Neural-network predictions (not first-principles results).

ML-DFT-HSE06 gives Be<sub>7</sub>AlAsTe<sub>7</sub> in #25 an estimated band gap of 2.27 eV.

ML-G0W0 with spin-orbit coupling predicts that the radium titanium sulfide RaTiS<sub>3</sub> in #62 has an estimated band gap of 1.18 eV.

ML-DFT-HSE06 gives Hf<sub>4</sub>Mg<sub>8</sub>SnPb<sub>3</sub>O<sub>24</sub> in #15 an estimated band gap of 3.47 eV.

ML-DFT-HSE06 gives BaCa2La6Sn3O18 in P21/c an estimated band gap of 5.40 eV.

ML-DFT-HSE06 gives BaLuCd3Hg3O12 in I4mm an estimated band gap of 0.00 eV.

ML-DFT-HSE06 predicts that the lithium lutetium scandium oxide Li<sub>4</sub>Lu<sub>3</sub>ScO<sub>8</sub> in #166 has an estimated band gap of 5.81 eV.

ML-GW (G0W0 from r²SCAN) gives the beryllium tin phosphide BeSnP<sub>2</sub> in #33 an estimated band gap of 1.80 eV.

ML-DFT-HSE06 gives C<sub>13</sub>H<sub>21</sub>ClO<sub>4</sub> in #2 an estimated band gap of 5.24 eV.

ML-DFT-HSE06 predicts that Dy<sub>4</sub>GaPo<sub>2</sub>BiS<sub>13</sub> in #41 (remark: 4f levels left out) has an estimated band gap of 2.41 eV.

ML-DFT-HSE06 gives the calcium iron cobalt antimonide CaFeCo<sub>2</sub>Sb<sub>2</sub> in #31 an estimated band gap of 0.00 eV.

ML-DFT-HSE06 gives C<sub>22</sub>H<sub>18</sub>F<sub>4</sub>I<sub>2</sub>N<sub>2</sub>S<sub>2</sub> in #2 an estimated band gap of 3.49 eV.

ML-DFT-HSE06 gives C<sub>28</sub>H<sub>37</sub>Fe<sub>3</sub>O<sub>9</sub> in #1 an estimated band gap of 2.68 eV.

ML-DFT-HSE06 gives Rb<sub>2</sub>TeSeO in #44 an estimated band gap of 1.85 eV.

ML-DFT-HSE06 predicts that Pb<sub>2</sub>SeF<sub>2</sub> in #139 has an estimated band gap of 1.69 eV.

ML-DFT-HSE06 predicts that Tc13F42 in Pm has an estimated band gap of 1.21 eV.

ML-DFT-HSE06 gives ZnInAsTe in Cc an estimated band gap of 1.20 eV.

ML-DFT-HSE06 predicts that RhPS in #14 has an estimated band gap of 1.63 eV.

ML-G0W0 with spin-orbit coupling predicts that HgCa<sub>4</sub>ZnTe<sub>2</sub>Se<sub>4</sub> in #8 has an estimated band gap of 2.18 eV.

ML-DFT-HSE06 gives La<sub>6</sub>ZrGe<sub>3</sub>Te<sub>2</sub>Se<sub>5</sub> in #17 an estimated band gap of 0.00 eV.

ML-DFT-HSE06 predicts that AgZn2F6 in P21/c has an estimated band gap of 2.77 eV.

ML-DFT-HSE06 gives La<sub>4</sub>Hf<sub>14</sub>Ta<sub>7</sub>Se<sub>29</sub>S<sub>3</sub> in #12 an estimated band gap of 0.00 eV.

ML-DFT-HSE06 gives CaMn2I6 in P-31m an estimated band gap of 3.91 eV.

ML-HSE06 with spin-orbit coupling gives CuSiN2 in No. 2 an estimated band gap of 2.33 eV.

ML-DFT-HSE06 gives the magnesium tungsten oxide MgW<sub>2</sub>O<sub>6</sub> in #146 an estimated band gap of 0.71 eV.

ML-DFT-HSE06 gives SrMnGa4SiHg2S12 in C2/m an estimated band gap of 2.38 eV.

ML-DFT-HSE06 predicts that C6H3ClI2O5 in P21 has an estimated band gap of 3.87 eV.

ML-DFT-HSE06 predicts that the calcium cobalt vanadium oxide Ca<sub>2</sub>CoVO<sub>6</sub> in #12 has an estimated band gap of 2.45 eV.

ML-DFT-HSE06 gives the cesium lithium antimonide Cs<sub>2</sub>Li<sub>7</sub>Sb<sub>3</sub> in #160 an estimated band gap of 1.28 eV.

ML-DFT-HSE06 gives the scandium rhodium carbide Sc<sub>2</sub>Rh<sub>6</sub>C in #225 an estimated band gap of 0.00 eV.

ML-DFT-HSE06 predicts that the rubidium copper bismuth arsenide Rb<sub>4</sub>Cu<sub>2</sub>BiAs in #38 has an estimated band gap of 1.66 eV.

ML-GW (G0W0 from r²SCAN) gives SSb<sub>2</sub>B<sub>6</sub> in #160 an estimated band gap of 2.12 eV.

ML-DFT-HSE06 predicts that Mn<sub>3</sub>ZnCu<sub>4</sub>Ni<sub>2</sub>O<sub>13</sub> in #10 has an estimated band gap of 1.81 eV.